Output of a DFT surrogate for known or invented materials

Q: What does ML-DFT (r2SCAN) give for Al4Tl3AgGe4O16 (space group P2) (remark: without LO-TO splitting)?
A: The top optical phonon is 967 cm-1.

Q: What does ML-r2SCAN with HSE06 band edges give for LaNi5 on GaN(0001) (remark: this method failed a lab check)?
A: The electron barrier is 1.02 eV.

Task: estimate the ML-r2SCAN+D3 result for amorphous Ge<sub>59</sub>Sb<sub>4</sub>Se<sub>14</sub>Te<sub>23</sub> (remark: a learned potential made the glass).
Answer: formation energy 0.02 eV/atom

Task: estimate the ML-DFT (r2SCAN) result for Cs<sub>2</sub>GeF<sub>6</sub> (space group Fm-3m, no. 225).
Answer: bulk modulus 17.0 GPa

Q: What does ML-r2SCAN+rVV10 with HSE06 band edges give for I-4 BPO4(100) on P42/mnm SnO2(100)?
A: The valence offset (film less substrate) is -1.06 eV.

Q: What does ML-hybrid DFT (HSE06) give for Li<sub>2</sub>Sn<sub>2</sub>O<sub>7</sub>·2H<sub>2</sub>O (space group Cc, no. 9)?
A: The estimated band gap is 4.46 eV.

Task: estimate the ML-DFT (r2SCAN) result for amorphous Hf91Mg6La3 oxide (remark: a learned potential made the glass).
Answer: static dielectric constant 19.2

Q: What does ML-DFT (r2SCAN) give for Ti4GaSb (space group I4mm)?
A: The plasma frequency is 2.31 eV.

Q: What does an ML model of a dielectric-dependent hybrid + spin-orbit coupling give for the β-Al<sub>0.5</sub>In<sub>0.5</sub>GaO<sub>3</sub>/β-Ga<sub>2</sub>O<sub>3</sub> heterojunction, coherently strained to (001)-oriented β-Al<sub>0.5</sub>Ga<sub>1.5</sub>O<sub>3</sub> (remark: this method failed a lab check)?
A: The electron barrier from the first layer into the second is 0.10 eV.

Q: What does ML-DFT (r2SCAN) give for PdY2UO8 (space group Pmmm)?
A: The hole mass is 1.91 m_e.

Task: estimate the ML-DFT (r2SCAN) result for CoTiB<sub>4</sub> (space group P6/mmm, no. 191).
Answer: bulk modulus 253 GPa

Task: estimate the ML-r2SCAN+rVV10 result for TiO<sub>2</sub>(112) [I4<sub>1</sub>/amd] covered by ScS(100) (remark: this method failed a lab check).
Answer: work of separation 1.36 J/m²

Task: estimate the ML-hybrid DFT (HSE06) result for Li4BaBi2 (space group R-3m).
Answer: energy of formation -0.79 eV/atom

Task: estimate the ML-r2SCAN+rVV10 result for ordered Cd<sub>0.8</sub>Zn<sub>0.2</sub>Te (space group P-43m, no. 215).
Answer: shear modulus 15.1 GPa

Q: What does ML-DFT (r2SCAN) give for CdTa deposited on ZrO<sub>2</sub>, interfacial oxygen 7 nm⁻² (remark: a learned potential made the glass)?
A: The unrelaxed work of separation is 2.77 J/m².

Q: What does ML-r2SCAN+rVV10 give for amorphous Ge<sub>27</sub>Hf<sub>42</sub>Se<sub>31</sub> (remark: a learned potential made the glass)?
A: The Young's modulus is 80 GPa.

Task: estimate the ML model of a learned potential result for amorphous SiYAlO<sub>x</sub>N<sub>y</sub> (Si:Y:Al = 78:19:3, O:N = 74:26).
Answer: density 3.08 g/cm³

Q: What does ML-RPBE give for the (100) surface of Sr2Ca2P3Au4O3 (space group P4/nmm)?
A: The adsorption energy of N by RPBE is 0.83 eV.

Q: What does ML-DFT (r2SCAN) give for Ga<sub>2</sub>PtMg<sub>3</sub>Y<sub>3</sub> (space group P-62m, no. 189)?
A: The energy of formation is -0.72 eV/atom.

Task: estimate the ML-r2SCAN+rVV10 result for amorphous Mg3Te86S11 (remark: a learned potential made the glass).
Answer: Young's modulus 19.4 GPa

Task: estimate the ML-DFT (PBEsol) result for Ti<sub>15</sub>Ag<sub>2</sub>Ba<sub>2</sub> (space group R-3m, no. 166).
Answer: energy of formation 0.12 eV/atom

Q: What does ML-r2SCAN+rVV10 give for amorphous Te<sub>0.68</sub>Si<sub>0.25</sub>Y<sub>0.07</sub>O<sub>1.965</sub> (remark: a learned potential made the glass)?
A: The Young's modulus is 50.5 GPa.

Q: What does ML-DFT (r2SCAN) give for P<sub>4</sub>Te<sub>3</sub> (space group R3m, no. 160)?
A: The estimated band gap is 0.85 eV.

Task: estimate the ML-RPBE result for the (010) surface of U2Ni2Cd (space group Cmmm).
Answer: adsorption energy of H by RPBE -0.41 eV

Task: estimate the ML-DFT (r2SCAN) result for a (100)-oriented Ga<sub>3</sub>RuSr surface (space group Fm-3m, no. 225).
Answer: adsorption energy of F by r2SCAN -2.16 eV

Q: What does ML-DFT (r2SCAN) give for a (010)-oriented Ti<sub>4</sub>ScB<sub>6</sub> surface (space group Cmmm, no. 65)?
A: The work function is 3.50 eV.

Q: What does ML-DFT (r2SCAN) give for Zn<sub>12</sub>Pd<sub>7</sub>Ba<sub>2</sub> (space group Pnc2, no. 30)?
A: The estimated band gap is 0.00 eV.

Task: estimate the ML-DFT (r2SCAN) result for a (110)-oriented Al<sub>3</sub>Ir<sub>2</sub>FeW surface (space group I4mm, no. 107).
Answer: surface energy 2.22 J/m2

Q: What does ML-DFT (r2SCAN) give for a (311)-oriented Cu<sub>4</sub>Pt<sub>2</sub>Sr<sub>3</sub> surface (space group C2/m, no. 12)?
A: The surface energy is 0.84 J/m2.

Task: estimate the ML model of a learned potential result for amorphous As61Se39.
Answer: density 4.33 g/cm³

Q: What does ML-r2SCAN+rVV10 give for ZnGa<sub>2</sub>O<sub>4</sub>(110) covered by ZrIr<sub>3</sub>(110) (remark: this method failed a lab check)?
A: The work of separation is 2.46 J/m².

Q: What does ML-DFT (r2SCAN) give for W<sub>24</sub>Mo<sub>3</sub>TcGeGa (space group P4mm, no. 99)?
A: The shear modulus is 153 GPa.